Estimates for ideal, clean interfaces

Cr (110) bonded to rhenium trioxide-structured ReO3 (110); ML-estimated r2SCAN+rVV10 (remark: this method has passed no lab check, and failed one on pairs that react); work of separation 2.44 J/m²